Estimates from a network trained on simulations for possibly hypothetical materials

Calculations on Ba vacancy hopping in CoBa<sub>2</sub>SbO<sub>6</sub> in C2/m (ion charge: 2, path: the easiest) with ML-HSE06 on a learned potential's paths yield a migration barrier of 2.40 eV.

Calculations on the (112) surface plane of GaPd<sub>5</sub>Y<sub>2</sub> in I4mm with an ML model of the study of adsorption in HSE06+D4 (starting from r2SCAN's structures) yield a HSE06-D4 adsorption energy of CO of -1.72 eV.